Output of a DFT surrogate for possibly hypothetical materials (not simulated directly):

We ran ML-DD-RSH-CAM on a Mg interstitial (Mgᵢ) in LaMg₂NbN₄ (space group No. 31) (remark: further charges may be stable) and found that its transition level above valence band (+1/0) is 3.6 eV.
We ran ML-r2SCAN+rVV10 on Y₂₇ZrSn₃Bi₁₉ (space group No. 38) and found that its plasma frequency is 1.7 eV.